Estimates for ideal, clean interfaces

Crystal  Functional  Remark  Result
Pm-3m LaPd3(111) on F-43m BeSe(110)  ML-predicted r2SCAN+rVV10  this method failed a lab check: work of separation  work per unit area to separate the interface into two free surfaces 1.1 J/m²
Fm-3m Ir(110)/P213 RuSi(110) stack  ML-predicted r2SCAN+rVV10  this method failed a lab check: work of separation  work per unit area to separate the interface into two free surfaces 5 J/m²
Fd-3m YPt2(111) on P6422 TaSi2(0001)  ML-predicted r2SCAN+rVV10  -  work per unit area to separate the interface into two free surfaces 4 J/m²
I4/mcm AgAuF4(110)/F-43m ScPtSb(110) stack  ML-predicted r2SCAN+rVV10  -  work per unit area to separate the interface into two free surfaces 2.8 J/m²
I4/mcm Pt3Ge(211)/P63/mmc Zr(10-10) stack  ML-predicted r2SCAN+rVV10  -  work per unit area to separate the interface into two free surfaces 5 J/m²
Fd-3m PrPt2(110) on P63mc ZnO(11-20)  ML-predicted r2SCAN+rVV10  this method failed a lab check: work of separation  work per unit area to separate the interface into two free surfaces 2.3 J/m²
I4/mmm MoSi2(001)/Fd-3m LaMg2(100) stack  ML-predicted r2SCAN+rVV10  -  work per unit area to separate the interface into two free surfaces 2.9 J/m²
Fm-3m Rh(110)/Fm-3m InTe(111) stack  ML-predicted r2SCAN+rVV10  -  work per unit area to separate the interface into two free surfaces 2.7 J/m²
Fm-3m PtSn2(110)/I41/amd YSi2(103) stack  ML-predicted r2SCAN+rVV10  -  work per unit area to separate the interface into two free surfaces 1.2 J/m²
P63/mmc Zr2N2S(0001)/I41/amd YVO4(100) stack  ML-predicted r2SCAN+rVV10  -  work per unit area to separate the interface into two free surfaces 1.1 J/m²
Pd(111) on La2SiO5(−101) (X1 oxyorthosilicate structure)  ML-predicted r2SCAN+rVV10  this method failed a lab check: a work of adhesion's change between two substrates  reversible work per unit area to separate the interface into two free surfaces 1.2 J/m²
I4/mcm Nb5Si3(100)/P42/n Nb3Si(100) stack  ML-predicted r2SCAN+rVV10  -  work per unit area to separate the interface into two free surfaces 5 J/m²
R-3m NaYS2(10-14)/P4/nmm SrHCl(001) stack  ML-predicted r2SCAN+rVV10  -  work per unit area to separate the interface into two free surfaces 0.8 J/m²
Cmcm NiB(111)/P-4m2 InGaP2(001) [zincblende (100)] stack  ML-predicted r2SCAN+rVV10  this method failed a lab check: work of separation  work per unit area to separate the interface into two free surfaces 1.3 J/m²
Fm-3m LaSe(100)/Fm-3m RbF(100) stack  ML-predicted r2SCAN+rVV10  this method failed a lab check: work of separation  work per unit area to separate the interface into two free surfaces 0.6 J/m²
Pnma GeS(100)/P63/mmc CuAlO2(10-10) stack  ML-predicted r2SCAN+rVV10  -  work per unit area to separate the interface into two free surfaces 0.4 J/m²